Properties predicted by machine learning for known or invented materials (not simulated directly):

Within ML-r2SCAN meta-GGA, La6CS5 (#12) (remark: without LO-TO splitting) is found to have an ω_max(Γ) of 343 cm-1.
P-4m2 Si3Ge(112) [diamond structure (110)] on Pmc21 ScAlN2(010) [wurtzite (10-10)] was studied in ML-r2SCAN+rVV10 with HSE06 band edges, where its Ev(Si3Ge) - Ev(ScAlN2) equals 2.48 eV.
the a-Al2O3–In interface was studied in ML-r2SCAN meta-GGA (remark: a learned potential made the glass), where its work of separation with slabs frozen at the interface geometry equals 0.38 J/m2.
The (010) surface of BaTiOF4 (#57) (from the bulk band edges) was studied in ML-r2SCAN meta-GGA, where its ionization potential (IP) equals 6.81 eV.
CuBS2(110) with a MgCO3(10-14) overlayer was studied in ML-r2SCAN+rVV10 with HSE06 band edges, where its Ev(MgCO3) - Ev(CuBS2) equals -3.32 eV.
The (001) surface of DyPd2Si2 (I4/mmm) was studied in ML-r2SCAN meta-GGA, where its work function equals 3.00 eV.
KCu2FeV2O9 (#63) was studied in ML-r2SCAN+U, where its modulus of rigidity (G) equals 42.9 GPa.
Re(10-10)/1L-GaSe was studied in ML-r2SCAN+rVV10, where its unrelaxed interfacial cleavage energy equals 2.01 J/m2.